Surrogate-model predictions

TiAl3(101) (I4/mmm)/ScRh3(111) (Pm-3m) junction by ML-r2SCAN+rVV10 → interface separation energy 4.2 J m-2